Estimates for ideal, clean interfaces

AgCl (110) (Fm3̄m) with a ZnF₂ (100) (P4₂/mnm) overlayer by ML-estimated r2SCAN+rVV10 -> separation work 0.56 J/m^2
MgO (100) (Fm3̄m) with a Cu₃TaTe₄ (100) (P4̄3m) overlayer by ML-estimated r2SCAN+rVV10 -> separation work 0.61 J/m^2
P6222 TaGe2(0001) on R-3 MgTiO3(0001) by ML-estimated r2SCAN+rVV10 (remark: this method failed a lab check: work of separation) -> separation work 1.3 J/m^2
Mn₅Ge₃ (101̄0) (P6₃/mcm) with an Y₂C (101̄4) (R3̄m) overlayer by ML-estimated r2SCAN+rVV10 -> separation work 2.2 J/m^2
PrHg (110) (Pm3̄m) with a Ti₂Se (110) (Pnnm) overlayer by ML-estimated r2SCAN+rVV10 -> separation work 2.25 J/m^2
PdCoO₂ (0001) (R3̄m) with a PtCoO₂ (112̄0) (R3̄m) overlayer by ML-estimated r2SCAN+rVV10 -> separation work 3.28 J/m^2
Zr(0001) on LaAlO3(11−20) (rhombohedral perovskite structure) by ML-estimated r2SCAN+rVV10 (remark: this method failed a lab check: a work of adhesion's change between two substrates) -> ideal work of separation (W_sep) 2.29 J/m^2
YNiSb (100) (F4̄3m) with a ThOS (001) (P4/nmm) overlayer by ML-estimated r2SCAN+rVV10 -> separation work 1.31 J/m^2
KAuO₂ (001) (Pmmm) with a HfS₂ (0001) (P3̄m1) overlayer by ML-estimated r2SCAN+rVV10 -> separation work 0.34 J/m^2
Sr₃SiO (010) (Pnma) with a ZrN (100) (Fm3̄m) overlayer by ML-estimated r2SCAN+rVV10 (remark: this method failed a lab check: work of separation) -> separation work 1.15 J/m^2
TiAl (101) in contact with zinc blende-structured BN (110) by ML-estimated r2SCAN+rVV10 (remark: this method failed its lab check) -> ideal work of separation (W_sep) 2.31 J/m^2
VH₂ (111) (Fm3̄m) with a Sc₃InN (110) (Pm3̄m) overlayer by ML-estimated r2SCAN+rVV10 -> separation work 1.79 J/m^2